ML-r²SCANh gives Be2GeP4Sn (P4/nmm, #129) a high-frequency dielectric constant of 10. ML-PBEsol+U predicts that Co2O7P2 (P-1, #2) has a high-frequency dielectric constant of 3.5. ML-DFT-r2SCAN predicts that AlFe2Os2SbTi2 (P-4m2, #115) has a r2SCAN electronic dielectric constant of 26. ML-DFT-HSE06 gives Au2Cu2S4Ti (P42/mcm, #132) a high-frequency dielectric constant of 6.6. ML-DFT-HSE06 gives Be2In2Se5 (P-3m1, #164) a high-frequency dielectric constant of 6.4. ML-DFT-r2SCAN predicts that Bi2HfO2Se3 (P21/m, #11) has a high-frequency dielectric constant of 11. ML-DFT-HSE06 predicts that CaF4Zn (Cmc21, #36) has a high-frequency dielectric constant of 2.1. ML-r²SCAN and HSE06 predicts that AgCdO6Se2 (P-1, #2) has a high-frequency dielectric constant of 3.7. ML-DFT-HSE06 gives CrGeO6Ti (P42nm, #102) a high-frequency dielectric constant of 6.3. ML-PBE0 predicts that AcBaGaO6Sn (P21/m, #11) has a high-frequency dielectric constant of 4.1. ML-DFT-HSE06 predicts that Ag4Te4Ti (P-4m2, #115) has a high-frequency dielectric constant of 7.9. ML-DFT-r2SCAN predicts that Dy2HfS5 (Pnma) has a r2SCAN electronic dielectric constant of 8.0. ML-DFT-r2SCAN gives Hg2ISb3 (C2/c, #15) a high-frequency dielectric constant of 14. ML-r²SCAN and r²SCAN+rVV10 gives BaCuScTe3 (Cmcm, #63) a high-frequency dielectric constant of 10. ML-DFT-HSE06 predicts that C6H15SSb (P31c) has a high-frequency dielectric constant of 2.8. ML-DFT-r2SCAN predicts that O13Pb4TeTi3 (R3m, #160) has a r2SCAN electronic dielectric constant of 6.2. ML-DFT-r2SCAN predicts that Na2Cd3Si3O10 (P63/m) has a high-frequency dielectric constant of 3.0. ML-DFT-r2SCAN gives O4PbTi (Cmmm, #65) a r2SCAN electronic dielectric constant of 6.3. ML-DFT-r2SCAN predicts that Cr5O12Sm3 (I-43m, #217) has a high-frequency dielectric constant of 5.2. ML-DFT-r2SCAN gives O2SY2 (I4/mmm, #139) a r2SCAN electronic dielectric constant of 5.0. ML-r²SCANh gives AcBBaS7Y2 (P-1, #2) a high-frequency dielectric constant of 5.3. ML-DFT-r2SCAN gives AgBMg2Se4 (Pmn21, #31) a r2SCAN electronic dielectric constant of 5.6. ML-DFT-r2SCAN gives Zr2As2O7 (P-1) a r2SCAN electronic dielectric constant of 4.2. ML-DFT-r2SCAN gives ZnSc2Te4 (I-4) a high-frequency dielectric constant of 7.8.